Machine-learning estimates, not calculations

When K_Hf–N_O in monoclinic HfO2 (P2_1/c) is calculated with surrogate HSE06, the pairing energy (isolated defects minus complex) for (K_Hf–N_O) (q = -2) formed from K_Hf (q = -1) + N_O (q = -1) is 1.47 eV.
We ran ML-HSE06 on Te_Si–Li_i in diamond cubic Si (Fd-3m) and found that its pairing energy (isolated defects minus complex) for (Te_Si–Li_i) (q = +2) formed from Te_Si (q = +1) + Li_i (q = +1) is -0.24 eV.
We ran ML-predicted HSE06 on Ga_Ti–Mo_Ti in rutile TiO2 (P4_2/mnm) and found that its pairing energy (isolated defects minus complex) for neutral pair from neutral constituents is 2.72 eV.
We ran ML-estimated HSE06 on boron on the zinc site complexed with antimony on the indium site in indium gallium zinc oxide (InGaZnO4) (P2/m, no. 10) (chemically ordered alloy) and found that its pairing energy (isolated defects minus complex) for (B_Zn–Sb_In) (q = +3) formed from B_Zn (q = +1) + Sb_In (q = +2) is -0.43 eV.
We ran surrogate HSE06 on Ge_B–Li_i in h-BN (P6_3/mmc) and found that its pairing energy (isolated defects minus complex) for (Ge_B–Li_i) (q = +1) formed from Ge_B (q = 0) + Li_i (q = +1) is 0.61 eV.
When H_i–N_i in wurtzite AlN (P6_3mc) is calculated with ML-estimated HSE06, the pairing energy (isolated defects minus complex) for p-type limit, E_F = E_v is -0.83 eV.
When Al_Ga–Te_N in alpha-GaN is calculated with surrogate HSE06, the pairing energy (isolated defects minus complex) for (Al_Ga–Te_N) (q = +2) formed from Al_Ga (q = 0) + Te_N (q = +2) is 0.04 eV.
When Sn_Hf–Hf_i in hafnon (HfSiO4) is calculated with ML-estimated HSE06, the pairing energy (isolated defects minus complex) for (Sn_Hf–Hf_i) (q = +2) formed from Sn_Hf (q = 0) + Hf_i (q = +2) is 2.06 eV.
When Bi_C–C_i in cubic diamond (C) is calculated with ML-predicted HSE06, the pairing energy (isolated defects minus complex) for (Bi_C–C_i) (q = -1) formed from Bi_C (q = -1) + C_i (q = 0) is 3.89 eV.
When Ga_P–Lu_In in ZB InP is calculated with estimated HSE06, the pairing energy (isolated defects minus complex) for neutral pair from neutral constituents is 0.17 eV.
When Ag on Zn's site next to La on Zn's site in wurtzite ZnO (P63mc) is calculated with estimated HSE06, the pairing energy (isolated defects minus complex) for (Ag_Zn–La_Zn) (q = +1) formed from Ag_Zn (q = 0) + La_Zn (q = +1) is 0.17 eV.
When In_Ge–Si_Ge in alpha-quartz GeO2 (P3_121) is calculated with ML-HSE06, the pairing energy (isolated defects minus complex) for neutral pair from neutral constituents is 0.31 eV.
We ran ML-predicted HSE06 on Fe_Al–Li_Al in α-Al2O3 (R-3c) and found that its pairing energy (isolated defects minus complex) for p-type limit, E_F = E_v is -0.37 eV.
When Ga_O–Cl_i in bixbyite In2O3 (Ia-3) is calculated with ML-HSE06, the pairing energy (isolated defects minus complex) for neutral pair from neutral constituents is 1.49 eV.
We ran estimated HSE06 on C on O's site next to interstitial Cu in beta-Ga2O3 (C2/m) and found that its pairing energy (isolated defects minus complex) for neutral pair from neutral constituents is 1.61 eV.
We ran estimated HSE06 on Be_Sc–Ti_Sc in cubic Sc2O3 and found that its pairing energy (isolated defects minus complex) for neutral pair from neutral constituents is 3.43 eV.
We ran estimated HSE06 on Sn_Zr–Fe_i in m-ZrO2 and found that its pairing energy (isolated defects minus complex) for (Sn_Zr–Fe_i) (q = +3) formed from Sn_Zr (q = 0) + Fe_i (q = +3) is 0.25 eV.
When Fe_Ga–K_i in cubic GaAs is calculated with ML-estimated HSE06, the pairing energy (isolated defects minus complex) for (Fe_Ga–K_i) (q = +1) formed from Fe_Ga (q = 0) + K_i (q = +1) is 0.18 eV.
When Mg on Ge's site next to a vacancy of Si in zinc-blende SiGe (F-43m) (an ordered alloy) is calculated with estimated HSE06, the pairing energy (isolated defects minus complex) for (Mg_Ge–V_Si) (q = -2) formed from Mg_Ge (q = -2) + V_Si (q = 0) is 1.25 eV.
When Ge on Si's site next to Zr on Si's site in beta-Si3N4 (P63/m) is calculated with ML-HSE06, the pairing energy (isolated defects minus complex) for (Ge_Si–Zr_Si) (q = 0) formed from Ge_Si (q = 0) + Zr_Si (q = 0) is -0.05 eV.
We ran estimated HSE06 on Mg_Zr–N_O in HfZrO4 (Pc) (an ordered alloy) and found that its pairing energy (isolated defects minus complex) for (Mg_Zr–N_O) (q = -1) formed from Mg_Zr (q = -2) + N_O (q = +1) is 0.72 eV.
When N_Se–Co_i in zincblende ZnSe is calculated with ML-HSE06, the pairing energy (isolated defects minus complex) for p-type limit, E_F = E_v is 1.28 eV.
We ran ML-HSE06 on Mg_Si–Na_i in alpha-quartz SiO2 and found that its pairing energy (isolated defects minus complex) for (Mg_Si–Na_i) (q = -1) formed from Mg_Si (q = -2) + Na_i (q = +1) is 2.6 eV.
We ran ML-HSE06 on P_C–Mn_i in 4H-SiC and found that its pairing energy (isolated defects minus complex) for (P_C–Mn_i) (q = +3) formed from P_C (q = +1) + Mn_i (q = +2) is -0.93 eV.